Machine-learned estimates follow: all values approximate what the named method would give, and none is a calculation or measurement. Some random noise has been added.

The short answer is that the ML-predicted r2SCAN interfacial dopant segregation energy for a substitutional P atom at the interface between ScIr2 (relaxed from COD 2310175) and SiGe(110) (remark: an idealized interface) is -0.99 eV.
Applied to the Ni interstitial sitting between the Cr film and the Si(001) surface (remark: an idealized interface), ML-predicted r2SCAN gives the segregation energy per atom (most stable interface position minus a position inside the semiconductor) as -2.3 eV.
Estimated relaxed work of separation (impurity left on the energetically preferred surface) for Nb-ended 211 MAX-type Nb2AlC(0001) coated with Sn(100), with Si at a coverage of 0.50 ML at the boundary (remark: this method has passed no lab check, and failed one on pairs that react) (ML-predicted r2SCAN+rVV10): 2.1 J/m2.
ML-predicted r2SCAN puts the solute segregation energy (energy with the dopant at its preferred interface site less that with it in the semiconductor) for the Ni_i defect at the junction of amorphous Zr0.7La0.3O1.85 and Si(001) (remark: an idealized interface; a learned potential made the glass) at 0.18 eV.
Here the interfacial segregation energy for N on a host lattice site at the interface that SiGe(001) forms with amorphous Hf0.7Al0.3O1.59N0.18 (remark: an idealized interface; a learned potential made the glass) is given by ML-predicted r2SCAN as -1.6 eV.
The ML-predicted HSE06 data give the defect binding energy (pair and separate parts all uncharged, positive means bound) for GaAs containing interstitial H and an extra Cl atom between lattice sites as nearest neighbours as 1.85 eV.
Our ML-predicted HSE06 estimate of the neutral-pair binding energy (positive when the pair is more stable than its separate neutral parts) for a complex of W at a site normally held by Ge and the Fe interstitial at nearest-neighbour separation in germanium is 2.0 eV.
[ML-predicted HSE06] The binding energy (separated minus paired, all defects neutral) for silicon with Cd occupying one Si site sitting right next to Mg on the Si sublattice is about 1.32 eV.
Applied to an interstitial Sc atom at an interface site in the MgPd (relaxed from COD 1538006)/Si(111) stack (remark: an idealized interface), ML-predicted r2SCAN gives the interface segregation energy (referenced to the dopant inside the semiconductor, negative if the best interface site attracts it) as -2.1 eV.
The bulk-to-interface segregation energy obtained with ML-predicted r2SCAN for an extra H atom between lattice sites located at the Ge(001)/Sb boundary (remark: an idealized interface) is -1.2 eV.
For an extra B atom between lattice sites next to the H interstitial in SiGe (F-43m), the ML-predicted HSE06 defect binding energy (pair and separate parts all uncharged, positive means bound) is 2.31 eV.
Next is the InZn3V cluster in germanium, where ML-predicted HSE06 puts the cluster binding energy (isolated neutral vacancy and dopants minus the neutral cluster) at 3.5 eV.
The short answer is that the ML-predicted r2SCAN best-site segregation energy (interface minus semiconductor interior) for S substituting for Si at the buried interface of Al-covered Si(111) (remark: an idealized interface) is -1.4 eV.
We report the ML-predicted r2SCAN+rVV10 relaxed separation work for the Ag(111)/Ti-ended Mn5Si3-type Ti5Si3(0001) interface with 8.4 Cl atoms per square nanometre (remark: this method has passed no lab check, and failed one on pairs that react) as 0.4 J/m².
For the interface segregation energy (referenced to the dopant inside the semiconductor, negative if the best interface site attracts it) of P at a site normally held by Ge at an interface site in the YSi (CrB type)/Ge(110) stack (remark: an idealized interface), ML-predicted r2SCAN yields -1.23 eV.
What does ML-predicted HSE06 give for the neutral binding energy (referenced to the two isolated neutral defects, positive if pairing is favoured) of Ni on the Hf sublattice adjacent to the Si monovacancy in hafnon, HfSiO4? 0.6 eV.
